Predictions of a model fitted to DFT for materials that may not exist

ML-r2SCAN+rVV10 predicts that rhombohedral RbDyO2(10-14) on a cubic ZnSe(100) substrate (remark: this method failed a lab check) has an interface separation energy of 0.91 J m-2.
ML-HSE06 + SOC gives the interface of In0.3125Al0.6875As0.6875Sb0.3125 with GaAsSb (Sb content 50%), strained to GaSb (001) (remark: this method failed a lab check) a VBM of In0.3125Al0.6875As0.6875Sb0.3125 relative to GaAs0.5Sb0.5 of -0.42 eV.
ML-DFT (r2SCAN) predicts that amorphous Ge90Mg10 oxide (remark: a learned potential made the glass) has a formation energy per atom of -2.16 eV per atom.
ML-DFT (r2SCAN) gives AlTi on amorphous HfO2 (remark: a learned potential made the glass; this method failed a lab check) a metal gate effective work function of 3.61 eV.
ML-DFT (r2SCAN) gives Ca12Al6In (Im-3) a formation energy per atom of -0.21 eV per atom.
ML-DFT (r2SCAN) predicts that La6ZnIn3Sn6Rh2 (P1) has a compression modulus of 66 GPa.
ML-DFT (r2SCAN) gives the a-HfSiO4–Be3Ti interface (remark: a learned potential made the glass) an unrelaxed work of adhesion of 2.48 J m-2.
ML-DFT (r2SCAN) predicts that Co4Ni (I4/m) has a ρ(300 K) of 2.80 uOhm cm.